Machine-learning estimates, not calculations

When Cu3Au (111) deposited on MgB-ended aluminium diboride-type magnesium diboride (10−14) is calculated with ML-estimated r²SCAN+rVV10 (remark: this method has passed no lab check, and failed one on pairs that react), the work of separation W_sep is 2.5 J/m2. We ran ML-estimated r²SCAN+rVV10 on P6/mmm LaGa2(10-11) on Fm-3m ZrO2(110) (remark: this method failed a lab check: work of separation) and found that its work of separation W_sep is 1.2 J/m2.